Estimated by a model fitted to DFT

Calculations on Sr on Hf's site next to interstitial O in HfZrO4 [Pc] (an ordered alloy) with surrogate HSE06 hybrid DFT yield a binding energy for Fermi level at the host's own trapped hole's level (positive means attraction) of 0.72 eV.

With surrogate HSE06 hybrid DFT, we obtain for As_C-S_C in 4H-CSi a binding energy for As_C• + S_C× + e⁻ ⇌ (As_C-S_C)× (positive means attraction) of -0.01 eV.

With estimated HSE06 hybrid DFT, we obtain for Hf_Ge-Na_Ge in alpha-quartz GeO2 [P3121, No. 152] (remark: shallow levels aren't counted) a (2−/3−) thermodynamic transition level below the conduction band edge of 1.94 eV.

Calculations on I_i diffusion in MgO (q=-1) with estimated HSE06 hybrid DFT yield a migration barrier of 1.66 eV.

Calculations on P_Si-S_O in α-quartz O2Si with ML-estimated HSE06 hybrid DFT yield a binding energy for P_Si′ + S_O× ⇌ (P_Si-S_O)′ (positive means attraction) of 1.2 eV.

With estimated r2SCAN meta-GGA, we obtain for S_i diffusion in tetragonal HfO4Si [I41/amd, No. 141] (zircon-type, q=0) a migration barrier of 0.43 eV.

With surrogate HSE06 hybrid DFT, we obtain for a vacancy of As next to interstitial Cl in CuAu-I ordered InGaAs2 [P-4m2] (an ordered alloy) a binding energy for V_As• + Cl_i• ⇌ (V_As-Cl_i)•• (positive means attraction) of 1 eV.

With ML-estimated r2SCAN meta-GGA, we obtain for Ta_i diffusion in tetragonal O2Zr [P42/nmc, No. 137] (tetragonal, q=+2) a migration barrier of 2.1 eV.